InIrTe4 in C2/m, #12 / ML-r2SCAN+rVV10 / bandgap calculated with spin–orbit coupling (SOC) 0.0 eV
Ni6ZnGa5 in P-3m1, #164 / ML-DFT (r2SCAN) / bandgap calculated with spin–orbit coupling (SOC) 0.0 eV
CaGeSe2 in P4/mmm, #123 / ML-hybrid DFT (HSE06) / bandgap calculated with spin–orbit coupling (SOC) 0.5 eV
Al5GeS5 in C2/m, #12 / ML-DFT (r2SCAN) / bandgap calculated with spin–orbit coupling (SOC) 0.0 eV